Learned estimates of DFT results for real and hypothetical materials (not calculations):

Calculations on the (101) surface of Sr5Ga2Sb6 [Pbam] (from the bulk band edges) with ML-HSE06 yield an ionisation energy of 3.57 eV.

Calculations on cubic Al(111)/ThIr3(111) [Pm-3m] with ML-r2SCAN+rVV10 (remark: this method failed a lab check) yield a separation work of 4.16 J/m².

Calculations on the La-Sn compound LaSn [P-62m] with ML-r2SCAN yield an intrinsic resistivity at 300 K of 63 μΩ-cm.

With ML-r2SCAN, we obtain for La5Ni2Al3 [Cm] a heat of formation of -0.38 eV per atom.